Machine-learning estimates, not calculations

According to ML-predicted r²SCAN+rVV10, Mo2GaC(0001) (P63/mmc) on top of VIr3(100) (Pm-3m) has a separation work of 6.71 J m-2.
At the ML-predicted r²SCAN+rVV10 level, TiC(100) (Fm-3m) on top of TlBr(110) (Pm-3m) (remark: this method failed a lab check: work of separation) shows a separation work of 0.51 J m-2.
At the ML-predicted r²SCAN+rVV10 level, Ba2PbO4(001) (I4/mmm) on top of ZnSb2O6(100) (P42/mnm) shows a separation work of 0.65 J m-2.
According to ML-predicted r²SCAN+rVV10, ErMg(110) (Pm-3m) on top of RbCaF3(110) (Pm-3m) (remark: this method failed a lab check: work of separation) has a separation work of 1.06 J m-2.
According to ML-predicted r²SCAN+rVV10, PtSe2(0001) (P-3m1) on top of RbHoO2(10-11) (R-3m) (remark: this method failed a lab check: work of separation) has a separation work of 0.34 J m-2.
According to ML-predicted r²SCAN+rVV10, ScS(100) (Fm-3m) on top of La2O3(01-11) (P-3m1) (remark: this method failed a lab check: work of separation) has a separation work of 1.09 J m-2.
At the ML-predicted r²SCAN+rVV10 level, HfMo2(110) (Fd-3m) on top of InTe(110) (Fm-3m) shows a separation work of 2.81 J m-2.
According to ML-predicted r²SCAN+rVV10, Ag(111) deposited on FeB-type ZrSi(210) (remark: this method has passed no lab check, and failed one on pairs that react) has an ideal work of separation (W_sep) of 2.14 J m-2.
According to ML-predicted r²SCAN+rVV10, HfSiS(001) (P4/nmm) on top of TiAl(001) (P4/mmm) has a separation work of 2.76 J m-2.
According to ML-predicted r²SCAN+rVV10, LaMg3(110) (Fm-3m) on top of CaTiO3(100) (Pnma) (remark: this method failed a lab check: work of separation) has a separation work of 1.84 J m-2.
According to ML-predicted r²SCAN+rVV10, P6/mmm YB2(10-11) on Cmmm Ta5B6(010) has a separation work of 3.85 J m-2.
According to ML-predicted r²SCAN+rVV10, TlBiTe2(0001) (R-3m) on top of YI3(0001) (R-3) has a separation work of 0.19 J m-2.
At the ML-predicted r²SCAN+rVV10 level, Ca(111) on MoSi-ended Mo3Si(001) (A15 structure) (remark: this method has passed no lab check, and failed one on pairs that react) shows an ideal work of separation (W_sep) of 2.37 J m-2.
At the ML-predicted r²SCAN+rVV10 level, Fm-3m NaH(100) on F-43m ZnSe(110) shows a separation work of 0.45 J m-2.
At the ML-predicted r²SCAN+rVV10 level, TiAl(101) deposited on Mo-terminated cubic perovskite-type SrMoO3(001) (remark: this method has passed no lab check, and failed one on pairs that react) shows an ideal work of separation (W_sep) of 3.07 J m-2.
According to ML-predicted r²SCAN+rVV10, GaGeTe(0001) (R-3m) on top of C(110) (Fd-3m) has a separation work of 0.66 J m-2.
According to ML-predicted r²SCAN+rVV10, Ba(110) on SiC(110) (zinc blende structure) (remark: this method failed its lab check) has an ideal work of separation (W_sep) of 2.03 J m-2.
According to ML-predicted r²SCAN+rVV10, P4/mmm Sr2Nb5O9(001) on P6/mmm ScB2(11-20) has a separation work of 2.02 J m-2.
At the ML-predicted r²SCAN+rVV10 level, IrGe(001) (Pnma) on top of CrB4(101) (Pnnm) shows a separation work of 2.82 J m-2.
At the ML-predicted r²SCAN+rVV10 level, Pm(0001) (P63/mmc) on top of MoSe2(0001) (P63/mmc) (remark: this method failed a lab check: work of separation) shows a separation work of 1.39 J m-2.
According to ML-predicted r²SCAN+rVV10, TiNiSn(110) (F-43m) on top of ZnSe(110) (F-43m) has a separation work of 1.98 J m-2.
According to ML-predicted r²SCAN+rVV10, Hf(0001) on B-ended ScB2(11−21) (aluminium diboride structure) (remark: this method has passed no lab check, and failed one on pairs that react) has an ideal work of separation (W_sep) of 4.99 J m-2.
According to ML-predicted r²SCAN+rVV10, BaSiO3(001) (P212121) on top of SrMg2N2(10-11) (P-3m1) has a separation work of 0.67 J m-2.
At the ML-predicted r²SCAN+rVV10 level, Fm-3m HfN(100) on P63/mmc Mo2GaC(10-10) shows a separation work of 3.14 J m-2.